Machine-learning estimates, not calculations

[surrogate r²SCAN+rVV10] orthorhombic Y3Ge5(010) with an orthorhombic iridium monosilicide (011) overlayer: W_sep = 2.22 J/m^2
[surrogate r²SCAN+rVV10] orthorhombic magnesium orthosilicate (100) with a post-perovskite CaPtO3(011) overlayer: W_sep = 1.32 J/m^2
[surrogate r²SCAN+rVV10] hexagonal NdGa2(10-11) with a cubic SrTl(110) overlayer: W_sep = 1.58 J/m^2
[surrogate r²SCAN+rVV10] R-3m BaTiF6(01-12) on Fd-3m Mg2GeO4(110): W_sep = 1.17 J/m^2
[surrogate r²SCAN+rVV10] Fm-3m Ag(111) on Pbca PdS2(001) (remark: this method failed a lab check: work of separation): W_sep = 0.9 J/m^2
[surrogate r²SCAN+rVV10] Cmcm HfGe2(021) on Pm-3m ThRh3(110): W_sep = 4.17 J/m^2
[surrogate r²SCAN+rVV10] Ga(010) on NbSi2(0001) (C40 structure) (remark: this method has passed no lab check, and failed one on pairs that react): W_sep = 2.4 J/m^2
[surrogate r²SCAN+rVV10] tetragonal copper indium sulfide (101) with a hexagonal palladium monotelluride (10-10) overlayer (remark: this method failed a lab check: work of separation): W_sep = 0.46 J/m^2
[surrogate r²SCAN+rVV10] rhombohedral boron subphosphide (0001) with a hexagonal magnesium(0001) overlayer (remark: this method failed a lab check: work of separation): W_sep = 2.88 J/m^2
[surrogate r²SCAN+rVV10] hexagonal cobalt(0001) with an orthorhombic BaPd(010) overlayer: W_sep = 1.67 J/m^2
[surrogate r²SCAN+rVV10] P42/mnm MgF2(101) on P42/nmc HfO2(100): W_sep = 1.27 J/m^2
[surrogate r²SCAN+rVV10] Im-3m Li(100) on R-3m AgScO2(11-20) (remark: this method failed a lab check: work of separation): W_sep = 1.72 J/m^2
[surrogate r²SCAN+rVV10] silicon carbide (100) (F-43m) with a tetragonal KGa3(112) overlayer: W_sep = 3.07 J/m^2
[surrogate r²SCAN+rVV10] tetragonal copper indium diselenide (110) with a tetragonal zinc tin phosphide (110) overlayer: W_sep = 1.45 J/m^2
[surrogate r²SCAN+rVV10] Fm-3m Ag(110) on F-43m TmNiSb(110) (remark: this method failed a lab check: work of separation): W_sep = 1.82 J/m^2
[surrogate r²SCAN+rVV10] tetragonal SrTiN2(001) with a kesterite-type Cu2ZnGeTe4(001) overlayer: W_sep = 1.11 J/m^2